Output of a DFT surrogate for known or invented materials (not simulated directly)

We ran ML-HSE06 + spin-orbit coupling on InAlAs (In fraction 0.25)/InAlAs (In fraction 0.5), (001) orientation, at the in-plane lattice constant of GaAs (remark: this method failed a lab check) and found that its ΔEc (In0.5Al0.5As relative to In0.25Al0.75As) is -0.1 eV. When Ti3Bi on a-HfO2 is calculated with ML-r²SCAN (remark: a learned potential made the glass), the unrelaxed work of separation is 2.0 J m-2. When the (010) facet of Li6O2(O2) (C2) is calculated with an ML model of the study of adsorption in HSE06+D4 (starting from r²SCAN's structures), the E_ads of OH (HSE06+D4) is 0.5 eV. We ran ML-r²SCAN on the (001) facet of TaCoGe (Pnma) and found that its E_vac − EF is 4.5 eV. We ran ML-r²SCAN and r²SCAN+rVV10 on LiAlSe2 (P-3c1) and found that its static εr is 11. When Cu4MgSb12 (Im-3) is calculated with ML-r²SCAN, the bulk modulus B is 62 GPa. When Cmc21 Si2N2O(100) on P63/mmc LaSeF(0001) is calculated with ML-r²SCAN+rVV10 with HSE06 band edges, the ΔEv (Si2N2O relative to LaSeF) is -1.9 eV. When β-Al0.75In0.5Ga0.75O3/β-(Al0.25Ga0.75)2O3, (−201) orientation, at the in-plane lattice constant of β-Al0.5Ga1.5O3 is calculated with an ML model of a dielectric-dependent hybrid + spin-orbit coupling (remark: this method failed a lab check), the ΔEc (β-Al0.5Ga1.5O3 relative to β-Al0.75In0.5Ga0.75O3) is 0.2 eV. We ran ML-HSE06 + spin-orbit coupling on CdS/Hg0.5625Zn0.4375Se on InP(001) (remark: this method failed a lab check) and found that its ΔEc (Hg0.5625Zn0.4375Se relative to CdS) is -0.6 eV. We ran ML-r²SCAN+U and HSE06 on VSb(PO4)2 (P21/m) and found that its static εr is 11. When Sc6CuAs2 (P-62m) is calculated with ML-r²SCAN, the estimated E_gap is 0.0 eV. We ran ML-r²SCAN on RhPdPt6 (P4/mmm) and found that its formation energy from the elements is 0.0 eV atom⁻¹. When a-S49Ge39Se12 is calculated with ML-r²SCAN+D3 (remark: a learned potential made the glass), the energy of formation is -0.2 eV atom⁻¹. When antimony(0001) in contact with magnesium aluminate (001) (spinel type) is calculated with ML-r²SCAN+rVV10 with HSE06 band edges, the Ec − EF at the interface is 3.8 eV. We ran ML-r²SCAN on Cu3Mg(P2O7)2 (P2_1/c) and found that its formation energy from the elements is -2.0 eV atom⁻¹. When the (100) facet of TaNiB (Cmcm) is calculated with an ML model of the study of adsorption in HSE06+D4 (starting from r²SCAN+rVV10's structures), the E_ads of CO (HSE06+D4) is -2.6 eV. We ran ML-r²SCAN with HSE06 band edges on an iron/SiGe(110) Schottky junction (remark: this method failed a lab check) and found that its Ec − EF at the interface is 0.6 eV. We ran ML-DD-RSH-CAM on a P monovacancy in Zn2Si2AsP3 (C2) (remark: further charges may be stable) and found that its (+/0) CTL above the VBM is 0.9 eV. When Rb2Cr2PuSe6 (C2/m) is calculated with ML-r²SCAN+rVV10, the formation energy from the elements is -1.3 eV atom⁻¹. We ran ML-r²SCAN on the (111) facet of Mg2C (P4_2/mnm) and found that its E_surf is 1.0 J m-2. We ran ML-r²SCAN+rVV10 on the (10-14) surface of Ag2V4O11 (R-3c) and found that its ionisation energy is 6.8 eV. We ran ML-r²SCAN on Li8TlZn3Bi4 (Fddd) and found that its formation energy from the elements is -0.4 eV atom⁻¹. We ran ML-r²SCAN+rVV10 with HSE06 band edges on Pt3Sn(111) on CaTiO3(100) (orthorhombic perovskite structure) and found that its Ec − EF at the interface is 0.5 eV. We ran ML-HSE on C22H12Br4GaO2Se16 (P1) and found that its estimated E_gap is 0.3 eV. We ran ML-HSE06 + spin-orbit coupling on Zn0.125Mg0.875S0.8125Te0.1875/In0.9375Ga0.0625As0.1875P0.8125, (001) orientation, at the in-plane lattice constant of AlAs0.8125Sb0.1875 (remark: this method failed a lab check) and found that its ΔEv (Zn0.125Mg0.875S0.8125Te0.1875 relative to In0.9375Ga0.0625As0.1875P0.8125) is -1.1 eV. When Sr2V2O5 (Ama2) is calculated with ML-HSE, the estimated E_gap is 1.9 eV. We ran ML-r²SCAN on a pair of Pd_Mn and Mn_Pd antisite defects in YMn3Pd12 (P4/mmm) (charge: 0) and found that its defect formation energy E_form of a closely spaced antisite pair is 0.1 eV. We ran ML-r²SCAN on the (103) facet of Na6GaP3 (P-1) (from the bulk band edges) and found that its ionisation energy is 2.9 eV. When Rb5CoSe4 (Pmmn) (at 300 K) is calculated with ML-r²SCAN+rVV10, the isotopically pure κph is 0.6 W m⁻¹ K⁻¹. We ran ML-r²SCAN+rVV10 on amorphous La68Hf12Si13Zr7 oxide (remark: a learned potential made the glass) and found that its ρ is 6.2 g cm⁻³. We ran ML-r²SCAN on Y2GdSbO7 (Imma) and found that its static εr is 22. When a-Si0.77Y0.23O1.11N0.52 is calculated with an ML model of a learned potential, the ρ is 3.3 g cm⁻³.